Estimates from a network trained on simulations (not calculations):

Calculations on hexagonal In₆Pt₂Au (No. 189) with ML-r2SCAN yield a stiffness coefficient c13 of 72 GPa. Calculations on rhombohedral Hf₂Te₃ (No. 160) with ML-r2SCAN+rVV10 yield a stiffness coefficient c13 of 22 GPa. With ML-r2SCAN, we obtain for hexagonal Pd₄Mo₉Sn₂V₁₅YLa (No. 187) a stiffness coefficient c13 of 105 GPa. Calculations on tetragonal Sn₄Pt (No. 125) with ML-r2SCAN yield a stiffness coefficient c13 of 51 GPa. Calculations on TaAu2Zn3 (Cmmm) with ML-r2SCAN yield a stiffness coefficient c13 of 129 GPa. With ML-r2SCAN, we obtain for rhombohedral AuNi₂TaSc₄ (No. 166) a stiffness coefficient c13 of 79 GPa. Calculations on tetragonal Ga₄ZnAu₃Ca₂ (No. 115) with ML-r2SCAN yield a stiffness coefficient c13 of 76 GPa. With ML-r2SCAN+rVV10, we obtain for NaAgCdCl4 (Imma) a stiffness coefficient c13 of 28 GPa. With ML-r2SCAN, we obtain for orthorhombic MgBa₃GeN₄ (No. 52) a stiffness coefficient c13 of 51 GPa. Calculations on BaLa5Cu4 (P4/mmm) with ML-r2SCAN yield a stiffness coefficient c13 of 23 GPa. With ML-r2SCAN, we obtain for orthorhombic CuMn₂YC (No. 63) a stiffness coefficient c13 of 63 GPa. With ML-r2SCAN+rVV10, we obtain for tetragonal Sn₄Nb₂Ca₂Te₁₁ (No. 122) a stiffness coefficient c13 of 20 GPa.